crystal & symmetry & method & reflectance at a wavelength of 650 nm [%] \\
\hline
Ca$_{2}$Ni$_{6}$As & C2/m & ML-r2SCAN & 59.9 \\
Ba$_{2}$Zn$_{2}$Ga$_{5}$ & P4/mmm & ML-r2SCAN & 64.6 \\
Ag$_{3}$Ti$_{3}$Al$_{2}$ & C2/m & ML-r2SCAN & 57.5 \\
Sr$_{8}$MgPt$_{2}$ & C2/m & ML-r2SCAN & 64.0 \\
Y$_{4}$RhAl$_{12}$ & Im$\bar{3}$m & ML-r2SCAN & 55.8 \\
ZrLaCu & Cmcm & ML-r2SCAN & 59.0 \\
YIr2GaB & R3m & ML-r2SCAN & 48.7 \\
HfCu6Ga & P4/mmm & ML-r2SCAN & 61.7 \\
TiNbCuZn & Pmmm & ML-r2SCAN & 54.4 \\
ZrRhPtAu & Pmmm & ML-r2SCAN & 60.6 \\
YRh2In5 & Immm & ML-r2SCAN & 56.0 \\
SrS$_{2}$In & R$\bar{3}$m & ML-r2SCAN & 13.3 \\
AcZrGe$_{3}$ & P6$_{3}$/mmc & ML-r2SCAN & 50.5 \\
Mg$_{3}$Sc$_{6}$Ni$_{4}$Ge$_{3}$ & Cmcm & ML-r2SCAN & 53.5 \\
Mg$_{3}$PdZn$_{3}$ & C2/m & ML-r2SCAN & 75.2 \\
SrYAl$_{6}$ & Pmm2 & ML-r2SCAN & 63.4 \\
SrPdGaGe2 & I-4m2 & ML-r2SCAN & 52.6 \\
ZnGaSn2 & P4/mmm & ML-r2SCAN & 88.0 \\
ScNbPt$_{6}$ & P4/mmm & ML-r2SCAN & 58.4 \\
Ti$_{4}$Bi$_{2}$P & I4/mcm & ML-r2SCAN & 51.8 \\
Sc$_{6}$NiC$_{4}$ & Cmcm & ML-r2SCAN & 47.3 \\
ThTa$_{4}$As$_{6}$ & Cmmm & ML-r2SCAN & 49.0 \\
Ba4Au3F & Cmmm & ML-r2SCAN & 62.7 \\
NpSc$_{2}$Ge$_{2}$ & I4/mmm & ML-r2SCAN & 47.9 \\
BaNi$_{2}$RuGa$_{4}$ & R$\bar{3}$m & ML-r2SCAN & 53.6 \\
Sr$_{2}$IrPd$_{3}$Zn$_{4}$ & P$\bar{4}$m2 & ML-r2SCAN & 62.9 \\
Sr2Ni3MgSn4 & P-4m2 & ML-r2SCAN & 54.8 \\
SbTe14IrPd5 & F-43m & ML-r2SCAN & 62.9 \\
CaNiPdH & P4/nmm & ML-r2SCAN & 53.6 \\
Y$_{4}$CaCu$_{3}$ & Pmmm & ML-r2SCAN & 55.4 \\
MgCu$_{2}$Co & I4$_{1}$/a & ML-r2SCAN & 65.6 \\
Cu$_{24}$Al$_{7}$Sb & Amm2 & ML-r2SCAN & 72.4 \\